Surrogate-model predictions

| Compound | System | Functional | Fixed-charge binding energy (q = -3) [eV] |
|---|---|---|---|
| wurtzite GaN | Be on the Ga site paired with Na at a Ga site | surrogate HSE06 | -0.79 |